Machine-learning estimates, not calculations

surrogate HSE06 predicts that substitutional Y on the Si site and interstitial K on neighbouring sites in α-quartz SiO2 has an energy gain upon Y_Si(+1) + K_i(+1) → Y_Si–K_i(+2) of 0.33 eV.
surrogate HSE06 gives N on the C site paired with a Na_i interstitial in 4H-SiC a binding energy of the pair in charge state +2 of -0.52 eV.
ML-estimated HSE06 predicts that a sodium atom at an interstitial site beside boron at a carbon site in C (Fd-3m) has a complex binding energy, B_C(-1) + Na_i(+1) → B_C–Na_i(0) of 1.25 eV.
ML-estimated HSE06 gives a complex of As at a site normally held by O and a single Co interstitial at nearest-neighbour separation in InGaZnO4 (P2/m) (an ordered alloy) a binding energy (positive if they attract) (between neutral defects) of 1.52 eV.
surrogate HSE06 predicts that the Li_Ga-W_Ga complex in wurtzite GaN (remark: shallow levels aren't counted) has a ε(+1/0) − E_V of 2.15 eV.
ML-estimated r2SCAN predicts that Sc(i), q = +1 in Ga2O3 (C2/m) (β-phase) has a hopping barrier for long-range diffusion of 1.08 eV.
ML-r2SCAN predicts that Ni hopping via vacancies in TiC (Fm-3m) (rock-salt, on C's site, paired with a vacancy of C) has a migration enthalpy of 4.47 eV.
estimated HSE06 predicts that La on B's site next to S on As's site in zinc-blende BAs (remark: shallow levels aren't counted) has a ε(+1/-1) above the valence band maximum of 1.64 eV.
surrogate HSE06 predicts that beryllium on the indium site next to a fluorine atom occupying an oxygen site in bixbyite In2O3 has a complex binding energy for total charge 0 of 0.9 eV.
ML-HSE06 predicts that N on S moving with a neighbouring V_S in the -1 charge state in ZnS (F-43m) (zinc-blende) has a diffusion barrier of 2.68 eV.
ML-predicted HSE06 gives a nearest-neighbor pair of a Cu_i interstitial and sulfur in place of one oxygen atom in m-ZrO2 a neutral-state association energy of 0.66 eV.
surrogate HSE06 predicts that interstitial Li paired with Fe at an interstitial site at nearest-neighbour distance in silicon has a defect-pair binding energy for Fe_i(+1) + Li_i(+1) → Fe_i–Li_i(+2) of -0.25 eV.
surrogate r2SCAN gives the P_O-V_O pair, q = -1 in La2O3 (hexagonal) a migration barrier of 2.63 eV.
estimated HSE06 gives the Si monovacancy in the first coordination shell of B on the Si sublattice in β-Si3N4 (P63/m) (remark: shallow levels aren't counted) a E(-2/-3) − E_VBM of 2.41 eV.
ML-estimated HSE06 predicts that O on P's site next to Y on In's site in zinc-blende InP (F-43m) (remark: shallow levels aren't counted) has a E_C − ε(+1/0) of 0.24 eV.
surrogate r2SCAN predicts that Mn_i [0] in ZnO (wurtzite) has a diffusion barrier of 0.57 eV.
ML-estimated HSE06 gives one Se atom in place of a host N atom directly beside Li substituting for Al in wurtzite AlN (P63mc) (remark: shallow levels aren't counted) a +1/-1 transition level relative to the CBM (downward) of 4.01 eV.
surrogate HSE06 predicts that C on O's site next to Ti on Y's site in cubic Y2O3 (Ia-3) (remark: shallow levels aren't counted) has a charge transition level (-1/-2) below the conduction band minimum of 0.91 eV.
ML-predicted HSE06 predicts that Fe occupying one Al site in the first coordination shell of Mo on the Al sublattice in α-Al2O3 (remark: shallow levels aren't counted) has a transition level above valence band (0/-1) of 4.84 eV.
ML-predicted HSE06 gives Sb substituting for Ga beside a Ba_Ga substitution in zinc-blende GaAs (F-43m) a binding energy (positive if they attract) (Fermi level at mid-gap) of 0.55 eV.
ML-estimated HSE06 gives substitutional Sc on the Ti sublattice next to a Ti vacancy in rutile TiO2 (remark: shallow levels aren't counted) a 0/-1 thermodynamic level below the CBM of 2.79 eV.
surrogate HSE06 predicts that silver on the tungsten site next to magnesium on the tungsten site in tungstenite (WS2) (P63/mmc) has a binding energy (attraction positive) for Ag_W(-1) + Mg_W(-1) → Ag_W–Mg_W(-2) of 0.72 eV.
surrogate r2SCAN gives substitutional Sc on the N sublattice diffusing with a N vacancy in rock-salt TiN a migration barrier of 3.84 eV.
ML-predicted HSE06 predicts that the La_Ga-V_Ga complex in zinc-blende GaP has a stabilization energy of the pair in La_Ga(0) + v_Ga(-3) → La_Ga–v_Ga(-3) of 0.55 eV.
ML-HSE06 gives Li on the Zr sublattice directly beside substitutional Ta on the Hf site in HfZrO4 (Pc) (an ordered alloy) a complex binding energy, Li_Zr(-1) + Ta_Hf(+1) → Li_Zr–Ta_Hf(0) of 0.46 eV.
ML-estimated HSE06 predicts that a nearest-neighbor pair of a nitrogen atom occupying a fluorine site and substitutional magnesium on the calcium sublattice in cubic CaF2 (remark: shallow levels aren't counted) has a transition level above valence band (-1/-2) of 5.28 eV.
ML-HSE06 predicts that Ca replacing a Hf atom next to substitutional Nb on the Hf sublattice in polar orthorhombic HfO2 has a fixed-charge binding energy for Ca_Hf(-2) + Nb_Hf(-2) → Ca_Hf–Nb_Hf(-4) of -0.41 eV.
surrogate HSE06 gives silver on the zinc site paired with nitrogen substituting for selenium in zinc-blende ZnSe a binding energy evaluated at the valence band's top of 0.7 eV.
surrogate HSE06 predicts that a Ti atom occupying a Si site paired with Ti substituting for Si in Si2N2O (Cmc21) has a stabilization energy of the pair in Ti_Si(0) + Ti_Si(0) → Ti_Si–Ti_Si(0) of 0.24 eV.
surrogate HSE06 predicts that Mg on Ga's site next to a vacancy of Ga in CuAu-I ordered InGaAs2 (P-4m2) (an ordered alloy) has a binding energy when E_F lies at the conduction band's bottom of -0.37 eV.
ML-estimated r2SCAN gives Au on interstitial sites carrying total charge -1 in zinc-blende CdTe an activation energy for migration of 0.74 eV.
estimated HSE06 gives Be on Si's site next to interstitial H in SiGe, ordered as zinc blende (the real alloy is random) a stabilization energy of the pair in Be_Si(-2) + H_i(+1) → Be_Si–H_i(-1) of 1.24 eV.